# Properties predicted by machine learning for materials that may not exist (not simulated directly)

| Crystal | Theory | Remark | Hole barrier from the first layer into the second [eV] |
|---|---|---|---|
| β-Al0.75In0.25GaO3/β-Al0.5In0.25Ga1.25O3 on β-In0.25Ga1.75O3(001) | an ML model of a dielectric-dependent hybrid with spin–orbit coupling | this method failed a lab check | -0.1 |
| lanthanum scandate/potassium tantalate, coherently strained to (001)-oriented PbHf₀.₅Ti₀.₅O₃ | an ML model of a dielectric-dependent hybrid with spin–orbit coupling | this method failed a lab check | 0.0 |
| lanthanum scandate/BaZr₀.₅Sn₀.₅O₃, coherently strained to (001)-oriented Sr₀.₅Pb₀.₅SnO₃ | an ML model of a dielectric-dependent hybrid with spin–orbit coupling | this method failed a lab check | 0.5 |
| La₀.₅Bi₀.₅AlO₃/K₀.₅Ag₀.₅Nb₀.₇₅Sb₀.₂₅O₃, coherently strained to (001)-oriented La₀.₅Bi₀.₅AlO₃ | an ML model of a dielectric-dependent hybrid with spin–orbit coupling | this method failed a lab check | 0.0 |
| β-Ga₂O₃/β-Al₁.₅In₀.₅O₃, coherently strained to (010)-oriented β-In₀.₅Ga₁.₅O₃ | an ML model of a dielectric-dependent hybrid with spin–orbit coupling | this method failed a lab check | 0.3 |
| β-Al₀.₂₅In₀.₂₅Ga₁.₅O₃/β-Al₁.₂₅Ga₀.₇₅O₃, coherently strained to (001)-oriented β-Ga₂O₃ | an ML model of a dielectric-dependent hybrid with spin–orbit coupling | this method failed a lab check | 0.2 |
| β-Ga₂O₃/β-AlIn₀.₂₅Ga₀.₇₅O₃, coherently strained to (010)-oriented β-Al₀.₅Ga₁.₅O₃ | an ML model of a dielectric-dependent hybrid with spin–orbit coupling | this method failed a lab check | 0.1 |
| lead titanate/SrZr₀.₅Sn₀.₅O₃, coherently strained to (001)-oriented SrTiO₃ | an ML model of a dielectric-dependent hybrid with spin–orbit coupling | this method failed a lab check | 1.8 |
| lanthanum indate/Ca₀.₅Pb₀.₅HfO₃, coherently strained to (001)-oriented NdScO₃ | an ML model of a dielectric-dependent hybrid with spin–orbit coupling | this method failed a lab check | -0.8 |
| β-Al₁.₂₅In₀.₅Ga₀.₂₅O₃/β-Al₁.₅In₀.₅O₃, coherently strained to (001)-oriented β-Al₀.₂₅Ga₁.₇₅O₃ | an ML model of a dielectric-dependent hybrid with spin–orbit coupling | this method failed a lab check | 0.2 |
| Sr0.5Pb0.5Sn0.5Ti0.5O3/Sr0.5Pb0.5Zr0.5Sn0.5O3 on KTa0.75Sb0.25O3(001) | an ML model of a dielectric-dependent hybrid with spin–orbit coupling | this method failed a lab check | 0.1 |
| La₀.₅Y₀.₅Al₀.₂₅Sc₀.₇₅O₃/LaGa₀.₅In₀.₅O₃, coherently strained to (001)-oriented PbZr₀.₅Hf₀.₅O₃ | an ML model of a dielectric-dependent hybrid with spin–orbit coupling | this method failed a lab check | 0.0 |